Machine-learning estimates, not calculations

{"compound": "cubic Ir(100)/tetragonal Ti5Te4(110) junction", "method": "ML-r2SCAN+rVV10", "W_sep [J m-2]": 2.8}
{"compound": "interface between Ba(110) and TiAl-terminated Ti3AlC(111)", "method": "ML-r2SCAN+rVV10", "remark": "this method has passed no lab check, and failed one on pairs that react", "W_sep [J m-2]": 1.7}
{"compound": "Fm-3m GdSb(100) on I41/amd WB(001)", "method": "ML-r2SCAN+rVV10", "W_sep [J m-2]": 2.3}
{"compound": "P213 PtAl(111) on R-3 CrGeTe3(0001)", "method": "ML-r2SCAN+rVV10", "remark": "this method failed a lab check: work of separation", "W_sep [J m-2]": 1.4}
{"compound": "cubic CoSi(100)/cubic NdSb(100) junction", "method": "ML-r2SCAN+rVV10", "W_sep [J m-2]": 2.3}
{"compound": "tetragonal SnO(001)/tetragonal CaGeN2(001) junction", "method": "ML-r2SCAN+rVV10", "W_sep [J m-2]": 0.8}
{"compound": "tetragonal TaNi2(110)/hexagonal LaGa2(0001) junction", "method": "ML-r2SCAN+rVV10", "W_sep [J m-2]": 3.6}
{"compound": "tetragonal In(101)/hexagonal BaAgP(11-20) junction", "method": "ML-r2SCAN+rVV10", "remark": "this method failed a lab check: work of separation", "W_sep [J m-2]": 1.1}
{"compound": "I4/mmm La2BiO2(101) on C2/m CoGe(110)", "method": "ML-r2SCAN+rVV10", "W_sep [J m-2]": 1.7}
{"compound": "hexagonal TaB2(0001)/cubic TiN(100) junction", "method": "ML-r2SCAN+rVV10", "W_sep [J m-2]": 2.9}
{"compound": "orthorhombic Ag3Sn(021)/hexagonal YB2(10-10) junction", "method": "ML-r2SCAN+rVV10", "W_sep [J m-2]": 2.4}
{"compound": "cubic ThRh3(100)/monoclinic Lu2Si2O7(110) junction", "method": "ML-r2SCAN+rVV10", "remark": "this method failed a lab check: work of separation", "W_sep [J m-2]": 1.2}